Machine-learning estimates, not calculations

Compound & Theory & Remark & W$_{sep}$ [J/m2] \\
\hline
Pm$\bar{3}$m PrHg(110)/Pbam Ru$_{5}$Si$_{3}$(010) interface & ML-r2SCAN+rVV10 & - & 3.43 \\
Im$\bar{3}$m V(100)/P4/mbm YB$_{4}$(110) interface & ML-r2SCAN+rVV10 & - & 4.79 \\
RuAl(110) on Pd2Si(0001) (Fe2P structure) & ML-r2SCAN+rVV10 & this method has passed no lab check, and failed one on pairs that react & 3.55 \\
B-type pentoxide-structured Ta$_{2}$O$_{5}$(110)/Au(111) interface & ML-r2SCAN+rVV10 & this method failed a lab check: a work of adhesion's change between two substrates & 0.73 \\
Pbam Y$_{4}$C$_{5}$(100)/Fm$\bar{3}$m Pb(111) interface & ML-r2SCAN+rVV10 & - & 1.25 \\
P$\bar{6}$m2 WC(11$\bar{2}$0)/Immm LiC(101) interface & ML-r2SCAN+rVV10 & this method failed a lab check: work of separation & 1.76 \\
tugarinovite-structured MoO$_{2}$(100)/Na(110) interface & ML-r2SCAN+rVV10 & this method has passed no lab check, and failed one on pairs that react & 1.35 \\
I4$_{1}$md NbAs(001)/P6$_{3}$mc MoN(10$\bar{1}$0) interface & ML-r2SCAN+rVV10 & - & 3.72 \\
P63/mmc Ti3Al(20-21) on P63/mmc Ta3AlC2(0001) & ML-r2SCAN+rVV10 & - & 4.96 \\
P4/mmm Sr$_{2}$Nb$_{5}$O$_{9}$(001)/Fm$\bar{3}$m Ni(111) interface & ML-r2SCAN+rVV10 & - & 1.96 \\
Fm$\bar{3}$m ScAs(100)/P$\bar{4}$m2 InGaSb$_{2}$(001) [zincblende (100)] interface & ML-r2SCAN+rVV10 & this method failed a lab check: work of separation & 0.72 \\
Fm$\bar{3}$m TiN(100)/I$\bar{4}$2d CuAlS$_{2}$(110) interface & ML-r2SCAN+rVV10 & this method failed a lab check: work of separation & 0.76 \\
P-421c Pd4Se(110) on Pm-3m VRh3(100) & ML-r2SCAN+rVV10 & - & 4.58 \\
P6/mmm MgB$_{2}$(10$\bar{1}$0)/Pm$\bar{3}$m HfRu(110) interface & ML-r2SCAN+rVV10 & - & 4.51 \\
TiN(001) on WSi2(101) (molybdenum disilicide structure) & ML-r2SCAN+rVV10 & this method has passed no lab check, and failed one on pairs that react & 1.82 \\
Cmcm NiB(010)/Fdd2 Ba$_{3}$P$_{4}$(110) interface & ML-r2SCAN+rVV10 & this method failed a lab check: work of separation & 1.23 \\
Pm-3n Nb3Pt(100) on Pnma NiGe(011) & ML-r2SCAN+rVV10 & - & 3.93 \\
Pbam Y$_{4}$C$_{5}$(110)/P4/mbm Hf$_{3}$Si$_{2}$(100) interface & ML-r2SCAN+rVV10 & - & 3.34 \\
Pm$\bar{3}$m LuMg(111)/Fd$\bar{3}$m Ge(111) interface & ML-r2SCAN+rVV10 & this method failed a lab check: work of separation & 2.62 \\
P$\bar{6}$m2 WC(10$\bar{1}$0)/Pm$\bar{3}$m CsPbBr$_{3}$(100) interface & ML-r2SCAN+rVV10 & this method failed a lab check: work of separation & 0.58 \\
Pm-3m Ni3Ge(100) on F-43m BAs(100) & ML-r2SCAN+rVV10 & this method failed a lab check: work of separation & 4.12 \\
Pm$\bar{3}$n Nb$_{3}$Pt(110)/P$\bar{4}$3m Cu$_{3}$VS$_{4}$(110) interface & ML-r2SCAN+rVV10 & this method failed a lab check: work of separation & 2.91 \\
P$\bar{3}$m1 ZrTe$_{2}$(0001)/Cmcm AgCuS(001) interface & ML-r2SCAN+rVV10 & this method failed a lab check: work of separation & 0.52 \\
P6$_{3}$/mmc Hf(10$\bar{1}$1)/P2$_{1}$/c Ca$_{3}$WO$_{6}$(10$\bar{1}$) interface & ML-r2SCAN+rVV10 & this method failed a lab check: work of separation & 2.53 \\
I-4 ZnIn2Se4(100) on F-43m ZnSe(110) & ML-r2SCAN+rVV10 & - & 0.34 \\
ζ-Fe2N-structured Mo$_{2}$C(110)/Na(110) interface & ML-r2SCAN+rVV10 & this method has passed no lab check, and failed one on pairs that react & 1.38 \\
Pbcn V$_{2}$C(110)/I4/mmm In(001) interface & ML-r2SCAN+rVV10 & - & 3.28 \\
P63/mmc Mg(0001) on Pm-3m ScRh3(100) & ML-r2SCAN+rVV10 & - & 3.65 \\
I$\bar{4}$2m V$_{3}$S(101)/Im$\bar{3}$m Li(100) interface & ML-r2SCAN+rVV10 & - & 1.7 \\
P6$_{3}$/mmc Cd(10$\bar{1}$1)/F$\bar{4}$3m InAs(100) interface & ML-r2SCAN+rVV10 & this method failed a lab check: work of separation & 1.1 \\
Fd$\bar{3}$m LaPt$_{2}$(111)/P6/mmm NbB$_{2}$(11$\bar{2}$0) interface & ML-r2SCAN+rVV10 & - & 3.32 \\
I-42d CaGeN2(001) on Fd-3m ZnAl2O4(100) & ML-r2SCAN+rVV10 & - & 3.35 \\